Estimated by a model fitted to DFT

ferroelectric orthorhombic HfO₂, aluminum incorporated on the hafnium sublattice complexed with iron incorporated on the hafnium sublattice (Al_{Hf}–Fe_{Hf}); surrogate HSE06; binding energy (positive if they attract) (Fermi level at the conduction band's bottom) -0.11 eV